Neither calculated nor measured, every value below is a machine-learned model's estimate of what the named method would find. Some random noise has been added.

ML-predicted HSE06 binding energy E_b (neutral pair from neutral constituents, positive means attraction) for the complex formed by Ba replacing Sr and a vacancy on the Ti sublattice in tetragonal SrTiO3: 0.20 eV.
The ML-predicted HSE06 functional places the binding energy for neutral defects (> 0 is attractive) for a missing La atom neighboring Ge at the La position in hexagonal lanthanum oxide (P-3m1) at 3.5 eV.
Property: work of separation; system: the Nb(110)/YB-terminated YB$_{2}$(11$\bar{2}$1) interface after the addition of magnesium at an areal density of 10.4 nm^-2 (remark: not checked against measurements); ML-predicted r2SCAN value: 2.02 J/m².
Result for an interstitial zinc atom at the boundary between Si(110) and a film of Re (remark: an idealized interface), ML-predicted r2SCAN level, segregation energy (minimum dopant energy over interface sites minus its energy within the semiconductor): about -2.1 eV.
For a-Zr$_{0.9}$Y$_{0.1}$O$_{1.95}$ on Si(001) with lithium at an interstitial site at the interface (remark: an idealized interface; a learned potential made the glass), the solute segregation energy (energy with the dopant at its preferred interface site less that with it in the semiconductor) expected from ML-predicted r2SCAN is -1.9 eV.
Question: For the Ni_i defect at an interface site in the TiAl$_{2}$/Si(110) stack (remark: an idealized interface), what is the bulk-to-interface segregation energy in ML-predicted r2SCAN? Answer: about -1.6 eV.
The complex binding energy (positive = bound) for neutral pair from neutral constituents for a nearest-neighbor C_i–Mo_Ga pair in monoclinic Ga2O3, according to ML-predicted HSE06, is 1.2 eV.
For arsenic occupying one Si site located at the Si(001)/ScZn boundary (remark: an idealized interface), the interface segregation energy at the ML-predicted r2SCAN level of theory is -1.1 eV.
We consider the vacancy-dopant cluster Be4V in diamond-cubic Ge with interstitial sodium attached, for which the ML-predicted HSE06 interstitial detachment energy (cost of moving the added interstitial far from the cluster, all species neutral) is about 2.4 eV.
With exchange and correlation described by ML-predicted r2SCAN, the interfacial segregation energy for substitutional magnesium on the Si site where ScCo meets Si(110) (remark: an idealized interface) is -2.38 eV.
In the case of one chromium atom in an interstitial position sitting between the NiSi film and the Ge(001) surface (remark: an idealized interface), the bulk-to-interface segregation energy from ML-predicted r2SCAN is -2.28 eV.
System: one platinum atom in an interstitial position at the plane of contact between Cr$_{3}$Ga and Si(001) (remark: an idealized interface); functional: ML-predicted r2SCAN; interface segregation energy (referenced to the dopant inside the semiconductor, negative if the best interface site attracts it): -3.1 eV.
Here the binding energy Eb for neutral pair from neutral constituents (positive if bound) for Te on O's site next to interstitial Fe in hexagonal La2O3 (P-3m1) is given by ML-predicted HSE06 as 0.4 eV.
The value we adopt for the ML-predicted HSE06 E_bind (neutral pair from neutral constituents, positive means attraction) of the As_Zn-F_i associate in zinc-blende ZnTe is 2.36 eV.
Property: relaxed work of separation (cost per unit area of detaching the film, with the impurity on the more favourable face); system: the Sc(0001)/Si$_{2}$N$_{2}$O(110) junction incorporating 13.9 atoms/nm² of fluorine (remark: not checked against measurements); ML-predicted r2SCAN value: about 1.4 J/m².
If you need the binding energy of the added interstitial for α-Ge containing interstitial cobalt attached to a vacant site bordered by four C in substitutional positions (remark: all defects neutral), ML-predicted HSE06 gives 1.9 eV.
